# Predictions of a model fitted to DFT for possibly hypothetical materials (not simulated directly)

With ML-r²SCAN+rVV10, we obtain for Ba2Mg8Cd3Sb3P6 (P21/c) a m*_DOS,h of 1.15 m_e.